junction between KTaO3 and AgNbO3 grown on NdScO3(001) by an ML model of a dielectric-dependent hybrid + spin-orbit coupling (remark: this method failed a lab check) -> barrier height for holes going from KTaO3 to AgNbO3 -0.8 eV